Estimates for ideal, clean interfaces

Q: What does surrogate r²SCAN+rVV10 give for cubic KBr (110) with a hexagonal ZrB2 (10-11) overlayer (remark: this method failed a lab check: work of separation)?
A: The interface separation energy is 0.59 J/m^2.

Q: What does surrogate r²SCAN+rVV10 give for tetragonal Sr2TiO4 (110) with a zircon-type HfSiO4 (110) overlayer?
A: The interface separation energy is 1.72 J/m^2.

Q: What does surrogate r²SCAN+rVV10 give for cubic YMg (110) with a TiSi2 (021) [Cmcm] overlayer?
A: The interface separation energy is 2.69 J/m^2.

Task: estimate the surrogate r²SCAN+rVV10 result for tetragonal SrTiN2 (001) with an olivine-type Ca2GeO4 (010) overlayer.
Answer: interface separation energy 0.99 J/m^2

Q: What does surrogate r²SCAN+rVV10 give for trigonal SrZn2P2 (10-11) with a cubic CaS (100) overlayer?
A: The interface separation energy is 0.83 J/m^2.

Q: What does surrogate r²SCAN+rVV10 give for ZrSi2-type HfGe2 (001) with a cubic TiC (100) overlayer?
A: The interface separation energy is 2.28 J/m^2.

Q: What does surrogate r²SCAN+rVV10 give for cubic LiCl (100) with a tetragonal BiOBr (001) overlayer?
A: The interface separation energy is 0.18 J/m^2.

Task: estimate the surrogate r²SCAN+rVV10 result for P6/mmm YSi2(10-10) on P63/mmc PdTe(10-10).
Answer: interface separation energy 1.33 J/m^2

Q: What does surrogate r²SCAN+rVV10 give for hexagonal MnAs (10-10) with a tetragonal TiAl3 (001) overlayer?
A: The interface separation energy is 2.33 J/m^2.

Q: What does surrogate r²SCAN+rVV10 give for zinc-blende ZnTe (111)B with a rhombohedral Bi (01-12) overlayer (remark: this method failed a lab check: work of separation)?
A: The interface separation energy is 0.43 J/m^2.

Q: What does surrogate r²SCAN+rVV10 give for cubic YZn (100) with a monoclinic NbSb2 (001) overlayer?
A: The interface separation energy is 2.63 J/m^2.

Task: estimate the surrogate r²SCAN+rVV10 result for tetragonal CoPt (001) with a cubic ZrB12 (111) overlayer.
Answer: interface separation energy 5.62 J/m^2

Task: estimate the surrogate r²SCAN+rVV10 result for P6222 TaGe2(10-11) on P-6m2 MoP(10-11).
Answer: interface separation energy 2.96 J/m^2

Task: estimate the surrogate r²SCAN+rVV10 result for rhombohedral LiRhO2 (10-14) with a cubic LuMg (100) overlayer (remark: this method failed a lab check: work of separation).
Answer: interface separation energy 4.09 J/m^2

Task: estimate the surrogate r²SCAN+rVV10 result for F-43m CuI(110) on Cmce LaOS(110).
Answer: interface separation energy 0.65 J/m^2

Q: What does surrogate r²SCAN+rVV10 give for orthorhombic SrRuO3 (100) with a L21 Co2FeAl (110) overlayer?
A: The interface separation energy is 2.55 J/m^2.